Predictions of a model fitted to DFT

silver nickel tantalum sulfide (AgNi2TaS4) in P-42m, (001)-oriented surface, from the bulk band edges / ML-DFT (r2SCAN) / ionisation energy 4.34 eV